# Predictions of a model fitted to DFT for known or invented materials (not calculations)

When Ho(TeO3)Br in Pnma is calculated with ML-DFT-r2SCAN, the ionic part of the relative permittivity is 6.5.
When BaAlAs8S11 in R-3c is calculated with ML-r2SCAN and r2SCAN+rVV10, the ionic part of the relative permittivity is 3.79.
When Ba2EuNbO6 in C2/c is calculated with ML-r2SCAN+U and HSE06, the ionic part of the relative permittivity is 37.5.
When Al3SiTeSe in P4/nnc is calculated with ML-r2SCAN and r2SCAN+rVV10, the ionic part of the relative permittivity is 2.08.
When Ag2OF3 in P-1 is calculated with ML-r2SCAN+U and HSE06, the ionic part of the relative permittivity is 3.70.
When Sr5CaTe6 in C2/m is calculated with ML-r2SCAN and r2SCAN+rVV10, the ionic part of the relative permittivity is 5.0.
When Rb2NbF6 in C2/m is calculated with ML-PBEsol+U, the ionic part of the relative permittivity is 5.0.
When MnMo3O8 in R-3m is calculated with ML-r2SCAN and HSE06, the ionic part of the relative permittivity is 7.2.